crystal & theory & n-SBH [eV] \\
\hline
Ta(110) deposited on SnO$_{2}$(110) & ML-r2SCAN+rVV10 with HSE06 band edges & -0.49 \\
Rh(001) deposited on PbF$_{2}$(111) & ML-r2SCAN+rVV10 with HSE06 band edges & 2.75 \\
Pb(111) on Li2O(111) (antifluorite structure) & ML-r2SCAN+rVV10 with HSE06 band edges & 4.98 \\
Os(0001) deposited on LaScO$_{3}$(100) & ML-r2SCAN+rVV10 with HSE06 band edges & 2.49 \\
Pt(001) deposited on SrF$_{2}$(110) & ML-r2SCAN+rVV10 with HSE06 band edges & 4.99 \\
CuAu(101) on BaF2(111) (fluorite structure) & ML-r2SCAN+rVV10 with HSE06 band edges & 3.85 \\
K(110) deposited on ZrO2-ended BaZrO$_{3}$(001) & ML-r2SCAN+rVV10 with HSE06 band edges & 0.03 \\
TiAl(101) on SiO2(100) (rutile structure) & ML-r2SCAN+rVV10 with HSE06 band edges & 2.68 \\